Machine-learning estimates, not calculations

* Ta₃S₂(010)/TiAl(101) interface: ML-estimated r²SCAN+rVV10 work of separation 1.6 J/m²
* Ti(101̄0)/FeRh(110) interface: ML-estimated r²SCAN+rVV10 work of separation 4.3 J/m²
* Zr₃Ge(100)/CaNb₂O₆(100) interface: ML-estimated r²SCAN+rVV10 (remark: this method failed a lab check: work of separation) work of separation 1.3 J/m²
* Zr₂Si(001)/Mn₂Au(103) interface: ML-estimated r²SCAN+rVV10 work of separation 3 J/m²
* P21/m Nb2Se3(10-1) on Pbca HfO2(001): ML-estimated r²SCAN+rVV10 (remark: this method failed a lab check: work of separation) work of separation 0.4 J/m²
* Rh₂P(111)/Th₃N₄(0001) interface: ML-estimated r²SCAN+rVV10 (remark: this method failed a lab check: work of separation) work of separation 2.2 J/m²
* LuPO₄(100)/SrUO₄(011̄2) interface: ML-estimated r²SCAN+rVV10 work of separation 0.9 J/m²
* Ho(0001)/NaScO₂(101̄4) interface: ML-estimated r²SCAN+rVV10 (remark: this method failed a lab check: work of separation) work of separation 1.2 J/m²
* LaPt₂(110)/PrCd(110) interface: ML-estimated r²SCAN+rVV10 work of separation 2.7 J/m²
* Nb₄N₅(001)/Mo(100) interface: ML-estimated r²SCAN+rVV10 work of separation 4 J/m²
* Ti₃AlC₂(0001)/TiAl₃(101) interface: ML-estimated r²SCAN+rVV10 work of separation 3.6 J/m²
* cubic ZrO₂(111)/CaSO₄(100) interface: ML-estimated r²SCAN+rVV10 work of separation 0.8 J/m²
* MnPS₃(001)/GaGeTe(0001) interface: ML-estimated r²SCAN+rVV10 work of separation 0.2 J/m²
* P4/nmm SrHCl(001) on Pnnm FeAs2(101): ML-estimated r²SCAN+rVV10 work of separation 0.5 J/m²
* LaPd₃(110)/TaP(101) interface: ML-estimated r²SCAN+rVV10 work of separation 3.3 J/m²
* Cu₃Au(110)/TaMoN(001) interface: ML-estimated r²SCAN+rVV10 work of separation 1.9 J/m²